cubic AuSnSe (space group P213), neutral vacant Se site (Va_Se), under selenium-rich conditions by ML-r²SCAN+rVV10 -> energy of formation 1.52 eV
film of orthorhombic K2PtS2(011) on hexagonal WSe2(0001) by ML-r²SCAN+rVV10 (remark: this method failed a lab check) -> interfacial work of separation 0.33 J/m^2
orthorhombic TiCrC2 (space group Pnma), (010) facet by ML-RPBE -> RPBE adsorption energy of H -0.32 eV
orthorhombic Ca3Mg3Al4Si6O24 (space group Pmm2), (001) facet by ML-DFT-r2SCAN -> E_surf 1.33 J/m^2
orthorhombic Ba8Zn8Ag3Ir6Pb3O36 (space group Pmn21) by ML-DFT-HSE06 -> estimated bandgap 0.59 eV
hexagonal CsYSe2 (space group P63/mmc) by ML-DFT-HSE06 -> estimated bandgap 2.71 eV
W27Si27C30H16 glass (1.775 g/cc) by ML-r²SCAN+rVV10 (remark: a learned potential made the glass) -> energy of formation ΔEf 0.31 eV atom⁻¹
Ni2GeAs (space group R-3m), (01-15) surface by ML-r²SCAN+rVV10 -> E_surf 1.21 J/m^2